Estimates for ideal, clean interfaces

cubic V₃Sn(100) with a cubic TbZn(100) overlayer by surrogate r²SCAN+rVV10 → work of separation 3.46 J/m²
rhombohedral LaCuO₃(101̄4) with a cubic Pt(111) overlayer by surrogate r²SCAN+rVV10 → work of separation 2 J/m²